Crystal & Space group & Theory & Result \\
\hline
FrCs$_{4}$Sm$_{3}$Cd$_{3}$S$_{10}$ & P4$_{2}$/mnm, #136 & ML-DFT (r2SCAN) & stiffness matrix element C$_{11}$ 61 GPa \\
W$_{2}$VZr & P1, #1 & ML-DFT (r2SCAN) & interband imaginary permittivity ε″ at 1 eV 50.5 \\
GaSi$_{2}$Sb$_{5}$Pb$_{2}$Se$_{19}$ & R3, #146 & ML-r2SCAN+rVV10 & vibrational free energy F$_{vib}$ at T = 50 K 23.8 meV/atom \\
Rb6PuSc2Be2Te4Se6 & C2/m & ML-r2SCAN+rVV10 & estimated lowest direct bandgap 0.44 eV \\